Approximate values: calculated results with some random noise added.

The short answer is that the approximate r2SCAN grain-boundary segregation free energy ΔG$_{seg}$ for B in Ru at 750 K is about -1.65 eV.
For Ti in Cu at 900 K, the grain-boundary segregation free energy ΔG$_{seg}$ expected from approximate r2SCAN is about -0.53 eV.
If approximate r2SCAN is used for Ge in the Al matrix (T = 850 K), the resulting grain-boundary segregation free energy ΔG$_{seg}$ is -0.24 eV.
The entry for Sc in the W matrix (T = 550 K) records the approximate r2SCAN grain-boundary segregation free energy ΔG$_{seg}$ as -0.7 eV.
